Properties predicted by machine learning for real and hypothetical materials:

- ZnSn2O5 (Cmcm), Sb on the Sn site, in the growth that favours it most: ML-r2SCAN with HSE06 band edges (remark: further charges may be stable) formation energy with Fermi level in mid gap -1.18 eV
- V2AlC on 3C-SiC(110): ML-r2SCAN with HSE06 band edges (remark: this method failed a lab check) electron barrier 0.39 eV
- interface between a-Al0.6Mg0.4O0.95N0.24 and 4H-SiC: ML-r2SCAN with hybrid band edges (remark: a learned potential made the glass; this method failed a lab check) electron barrier 0.33 eV
- a-Si0.54Y0.35Sc0.11O1.2N0.38: ML-r²SCAN (remark: a learned potential made the glass) predicted gap with tail states 3.58 eV
- Sr3B2S6 (C2/c), F on the S site, in the growth that favours it most: ML-r2SCAN with HSE06 band edges (remark: further charges may be stable) formation energy with Fermi level in mid gap 1.34 eV
- cubic Nb3Pt (111)/rhombohedral KTbS2 (10-14): ML-r2SCAN+rVV10 with HSE06 band edges (remark: this method failed a lab check; 4f levels left out) electron barrier 0.57 eV
- KTl7U2O10 (P1), Cl on the O site: an ML model of the study of a defect (r2SCAN, against HSE06's band edges) (remark: further charges may be stable) defect's formation energy in mid-gap, under the growth that favours it 1.19 eV
- Sb (R-3m), Si at infinite dilution: ML-r2SCAN+rVV10 heat of solution from its element 0.69 eV